Machine-learning estimates, not calculations

ML-r2SCAN+rVV10 run on Au(001) on TaSi2(10−11) (C40 structure) (remark: this method has passed no lab check, and failed one on pairs that react) finished: reversible work per unit area to separate the interface into two free surfaces = 2.9 J/m2